{"formula": "Y6NiSi2S14", "sg": "P3", "xc": "ML-r²SCAN", "estimated gap slope with log volume [eV]": 1.41}
{"formula": "RhAgF4", "sg": "I4/mcm", "xc": "ML-r²SCAN", "estimated gap slope with log volume [eV]": 0.84}
{"formula": "ScPtNaO4", "sg": "Imma", "xc": "ML-r²SCAN", "estimated gap slope with log volume [eV]": -1.27}
{"formula": "GaSiAuO5", "sg": "P-1", "xc": "ML-r²SCAN", "estimated gap slope with log volume [eV]": -1.87}
{"formula": "BiSbWO6", "sg": "P-31c", "xc": "ML-r²SCAN", "estimated gap slope with log volume [eV]": 5.91}
{"formula": "Sn2Pt2VSc", "sg": "Pmn21", "xc": "ML-r²SCAN", "estimated gap slope with log volume [eV]": -0.35}
{"formula": "KCa3YP3O12F", "sg": "P-3", "xc": "ML-r²SCAN", "estimated gap slope with log volume [eV]": -5.73}
{"formula": "yttrium orthophosphate", "sg": "P-1", "xc": "ML-r²SCAN", "estimated gap slope with log volume [eV]": -3.64}
{"formula": "BiSO3", "sg": "Pnma", "xc": "ML-r2SCAN+U", "estimated gap slope with log volume [eV]": -1.60}
{"formula": "rubidium hexafluoroplatinate(IV)", "sg": "P321", "xc": "ML-r²SCAN", "estimated gap slope with log volume [eV]": -0.10}
{"formula": "CsCd(ClO2)3", "sg": "R3", "xc": "ML-r²SCAN", "estimated gap slope with log volume [eV]": -0.33}
{"formula": "BiMnMg2O6", "sg": "P21/c", "xc": "ML-r²SCAN", "estimated gap slope with log volume [eV]": 0.75}
{"formula": "Ge2WFeS6", "sg": "P1", "xc": "ML-r2SCAN+U", "estimated gap slope with log volume [eV]": 0.57}
{"formula": "Sn2Ca3BaBPO12", "sg": "P1", "xc": "ML-r²SCAN", "estimated gap slope with log volume [eV]": -6.04}
{"formula": "Zr2HfRa3O9", "sg": "P4/mbm", "xc": "ML-r²SCAN", "estimated gap slope with log volume [eV]": -2.43}
{"formula": "C16H16N2O3", "sg": "P-1", "xc": "ML-r2SCAN+rVV10", "estimated gap slope with log volume [eV]": 1.00}
{"formula": "PbLa2O5", "sg": "P21/c", "xc": "ML-r2SCAN+U", "estimated gap slope with log volume [eV]": -1.50}
{"formula": "Mo2Tl2O7", "sg": "P-1", "xc": "ML-r²SCAN", "estimated gap slope with log volume [eV]": 4.89}
{"formula": "LiBiSrS3", "sg": "Cmcm", "xc": "ML-r²SCAN", "estimated gap slope with log volume [eV]": -0.34}
{"formula": "CuBaPrS3", "sg": "Pnma", "xc": "ML-r²SCAN", "remark": "4f levels left out", "estimated gap slope with log volume [eV]": 0.94}
{"formula": "Cu2Nb2HfO9", "sg": "R3m", "xc": "ML-r²SCAN", "estimated gap slope with log volume [eV]": 0.48}
{"formula": "C14F12N2O6Zn", "sg": "C2/c", "xc": "ML-r2SCAN+rVV10", "estimated gap slope with log volume [eV]": 0.58}
{"formula": "Zn3Ge2S6", "sg": "C2/c", "xc": "ML-r²SCAN", "estimated gap slope with log volume [eV]": -0.32}
{"formula": "C15H6MnN7S", "sg": "Pmn21", "xc": "ML-r2SCAN+rVV10", "estimated gap slope with log volume [eV]": 0.98}
{"formula": "PdIrO4", "sg": "P21/c", "xc": "ML-r2SCAN+U", "estimated gap slope with log volume [eV]": -0.16}
{"formula": "BaNb3O7N", "sg": "Im-3", "xc": "ML-r²SCAN", "estimated gap slope with log volume [eV]": -1.26}
{"formula": "Bi3PS6", "sg": "Cmc21", "xc": "ML-r2SCAN+rVV10", "estimated gap slope with log volume [eV]": 1.65}
{"formula": "Sn8MnSr7F48", "sg": "Fm-3m", "xc": "ML-r²SCAN", "estimated gap slope with log volume [eV]": 2.53}
{"formula": "lithium amide", "sg": "I-4", "xc": "ML-r²SCAN", "estimated gap slope with log volume [eV]": -3.16}
{"formula": "Al6Mn2Ba2SF22", "sg": "R3c", "xc": "ML-r2SCAN+U", "estimated gap slope with log volume [eV]": -2.41}
{"formula": "CoK2F5", "sg": "Pnma", "xc": "ML-r2SCAN+U", "estimated gap slope with log volume [eV]": 0.23}
{"formula": "ZrSi6N8", "sg": "Imm2", "xc": "ML-r²SCAN", "estimated gap slope with log volume [eV]": 1.03}